Estimated by a model fitted to DFT

Calculations on Hf(0001) (P63/mmc) on top of Nb2B3(010) (Cmcm) with ML-predicted r²SCAN+rVV10 yield an interfacial work of separation of 4.2 J m-2.
Calculations on Pt(100) (Fm-3m) on top of CaZrO3(100) (Pnma) with ML-predicted r²SCAN+rVV10 (remark: this method failed a lab check: work of separation) yield an interfacial work of separation of 1.8 J m-2.
With ML-predicted r²SCAN+rVV10, we obtain for F-43m SiGe(110) on Ia-3 Y2O3(110) an interfacial work of separation of 2 J m-2.
With ML-predicted r²SCAN+rVV10, we obtain for Na2O(111) (Fm-3m) on top of Si3N4(0001) (P63/m) an interfacial work of separation of 3.1 J m-2.
With ML-predicted r²SCAN+rVV10, we obtain for P63/mmc Ti(0001) on R-3m RbDyO2(10-14) (remark: this method failed a lab check: work of separation) an interfacial work of separation of 1.9 J m-2.
With ML-predicted r²SCAN+rVV10, we obtain for Cmcm TaB(111) on P6/mmm FeSn(10-10) an interfacial work of separation of 2.9 J m-2.
With ML-predicted r²SCAN+rVV10, we obtain for Ca(110) (Fm-3m) on top of Ti3B4(001) (Immm) an interfacial work of separation of 1.3 J m-2.
Calculations on F-43m BeSe(111)A on R-3m BaTiF6(11-20) with ML-predicted r²SCAN+rVV10 yield an interfacial work of separation of 0.6 J m-2.
With ML-predicted r²SCAN+rVV10, we obtain for P63/mmc Re(0001) on R-3c Zr3O(0001) an interfacial work of separation of 5 J m-2.
Calculations on Pm-3m TlCl(110) on F-43m GaP(110) with ML-predicted r²SCAN+rVV10 yield an interfacial work of separation of 0.7 J m-2.
With ML-predicted r²SCAN+rVV10, we obtain for Nb4N5(001) (I4/m) on top of CaTe(100) (Fm-3m) (remark: this method failed a lab check: work of separation) an interfacial work of separation of 0.7 J m-2.
With ML-predicted r²SCAN+rVV10, we obtain for Sb(0001) (R-3m) on top of Pd5B2(100) (C2/c) an interfacial work of separation of 1.7 J m-2.
With ML-predicted r²SCAN+rVV10, we obtain for ThS2(001) (Pnma) on top of PtS2(0001) (P-3m1) an interfacial work of separation of 0.4 J m-2.
With ML-predicted r²SCAN+rVV10, we obtain for GaP(111)B (F-43m) on top of RbLaO2(0001) (R-3m) an interfacial work of separation of 0.6 J m-2.
Calculations on ScTe(10-13) (P63/mmc) on top of Co2FeAl(111) (Fm-3m) with ML-predicted r²SCAN+rVV10 yield an interfacial work of separation of 3.3 J m-2.
Calculations on NbAs(101) (I41md) on top of Sb2TeSe2(0001) (R3m) with ML-predicted r²SCAN+rVV10 (remark: this method failed a lab check: work of separation) yield an interfacial work of separation of 1 J m-2.
With ML-predicted r²SCAN+rVV10, we obtain for Nb3Pt(100) (Pm-3n) on top of YAg(110) (Pm-3m) an interfacial work of separation of 3.5 J m-2.
With ML-predicted r²SCAN+rVV10, we obtain for Sb2Te(0001) (P-3m1) on top of Au(100) (Fm-3m) an interfacial work of separation of 1.2 J m-2.
Calculations on CaBr2(100) (Pnnm) on top of ZnV2O6(10-1) (C2/m) with ML-predicted r²SCAN+rVV10 yield an interfacial work of separation of 0.4 J m-2.
Calculations on Ba4Sb2O(001) (I4/mmm) on top of SrMoO4(001) (I41/a) with ML-predicted r²SCAN+rVV10 yield an interfacial work of separation of 0.7 J m-2.
Calculations on Pd(100) (Fm-3m) on top of La4Ti3O12(0001) (R-3) with ML-predicted r²SCAN+rVV10 (remark: this method failed a lab check: work of separation) yield an interfacial work of separation of 1.2 J m-2.
Calculations on V2C(010) (Pbcn) on top of Cs2S(001) (Pnma) with ML-predicted r²SCAN+rVV10 (remark: this method failed a lab check: work of separation) yield an interfacial work of separation of 1.3 J m-2.
Calculations on Mo3B2(110) (P4/mbm) on top of ScB2(10-11) (P6/mmm) with ML-predicted r²SCAN+rVV10 yield an interfacial work of separation of 5.5 J m-2.
With ML-predicted r²SCAN+rVV10, we obtain for TaB2(10-11) (P6/mmm) on top of TiSe2(0001) (P-3m1) an interfacial work of separation of 0.7 J m-2.
Calculations on Co2FeAl(100) (Fm-3m) on top of AlP(110) (F-43m) with ML-predicted r²SCAN+rVV10 (remark: this method failed a lab check: work of separation) yield an interfacial work of separation of 3 J m-2.
Calculations on PdSi(101) (Pnma) on top of Cs2S(001) (Pnma) with ML-predicted r²SCAN+rVV10 (remark: this method failed a lab check: work of separation) yield an interfacial work of separation of 0.8 J m-2.
Calculations on Ti2N(110) (P42/mnm) on top of MgBe2N2(0001) (P-3m1) with ML-predicted r²SCAN+rVV10 (remark: this method failed a lab check: work of separation) yield an interfacial work of separation of 1.5 J m-2.
Calculations on Bi2GeO5(100) (Cmc21) on top of HfS3(001) (P21/m) with ML-predicted r²SCAN+rVV10 yield an interfacial work of separation of 0.3 J m-2.
With ML-predicted r²SCAN+rVV10, we obtain for the LaAlO3(10−10)–Ti(0001) interface (remark: this method failed a lab check: a work of adhesion's change between two substrates) an interfacial work of separation of 2.2 J m-2.
Calculations on HoMg(100) (Pm-3m) on top of TiGa3(112) (I4/mmm) with ML-predicted r²SCAN+rVV10 yield an interfacial work of separation of 2.7 J m-2.
Calculations on LiZnN(110) (F-43m) on top of Ga2O3(01-12) (R-3c) with ML-predicted r²SCAN+rVV10 yield an interfacial work of separation of 2.1 J m-2.
With ML-predicted r²SCAN+rVV10, we obtain for K2Pt(111) (Fm-3m) on top of CaCrO4(110) (I41/amd) an interfacial work of separation of 0.5 J m-2.